ML estimates for known or invented materials (not simulated directly)

Calculations on the (101) surface of HfCuP (Pnma) with ML-r²SCAN yield a meta-GGA (r2SCAN) adsorption energy for *S of -2.74 eV.

Calculations on the (112) tetragonal InTi surface (P4/mmm) with ML-RPBE yield a RPBE-calculated hydrogen adsorption energy ΔE_H* of -0.60 eV.

Calculations on the (001) tetragonal RuLaSi surface (P4/nmm) with ML-RPBE yield a DFT-RPBE CO adsorption energy of -1.20 eV.

With an ML model of the study of adsorption in HSE06 (starting from r2SCAN's structures), we obtain for the (2-1-12) trigonal MnYSbO6 surface (P312) a NH3 adsorption energy (HSE06) of -1.57 eV.

Calculations on the (010) monoclinic ThPd6ScS8 surface (Cc) with ML-RPBE yield a RPBE-calculated hydrogen adsorption energy ΔE_H* of 0.00 eV.

With ML-r²SCAN, we obtain for the (001) orthorhombic Cu5YSi3 surface (Cmcm) a meta-GGA (r2SCAN) adsorption energy for *O of -1.37 eV.

With ML-RPBE, we obtain for the (0001) surface of GdOs3B2 (P6/mmm) a RPBE-calculated sulfur adsorption energy ΔE_S* of -2.74 eV.

With ML-RPBE, we obtain for the (010) surface of DyPtCu (Pnma) a RPBE-calculated carbon adsorption energy ΔE_C* of 2.95 eV.

With an ML model of the study of adsorption in HSE06 (starting from r2SCAN's structures), we obtain for the (100) triclinic Ca2Sr7Ba2 surface (P1) a ΔE_F* (HSE06) of -3.07 eV.

Calculations on the (100) monoclinic RuPb2O4 surface (P21/c) with ML-RPBE yield a DFT-RPBE OH adsorption energy of 1.02 eV.

With ML-RPBE, we obtain for the (100) tetragonal Hf5Ge3 surface (I4/mcm) a RPBE-calculated oxygen adsorption energy ΔE_O* of -3.27 eV.

Calculations on the (01-11) trigonal In3Au2 surface (P-3m1) with an ML model of the study of adsorption in HSE06+D4 (starting from r2SCAN's structures) yield an adsorption energy of sulfur from HSE06 with the D4 dispersion correction of -0.41 eV.